1. trigonal potassium yttrium sulfate (P-3): ML-r2SCAN meta-GGA estimated band-gap energy 6.34 eV
2. monoclinic Ca3La3In3Ga2Se17 (P2_1/c): ML-r2SCAN+rVV10 estimated band-gap energy 1.17 eV
3. triclinic ZrAg4PbC4O12 (P-1): ML-r2SCAN+rVV10 estimated band-gap energy 2.59 eV
4. monoclinic Ti2Co2SnTe (C2/c): ML-r2SCAN meta-GGA estimated band-gap energy 1.00 eV
5. tetragonal Ca2Mg11MoO16 (P-4m2): ML-r2SCAN meta-GGA estimated band-gap energy 2.35 eV
6. GeMo3OTe4 (P63mc): ML-r2SCAN+rVV10 estimated band-gap energy 0.06 eV
7. Na2SrSi5O12 (Imma): ML-r2SCAN meta-GGA estimated band-gap energy 5.42 eV
8. monoclinic MgGa9MoPt6W2 (Cm): ML-r2SCAN meta-GGA estimated band-gap energy 0.00 eV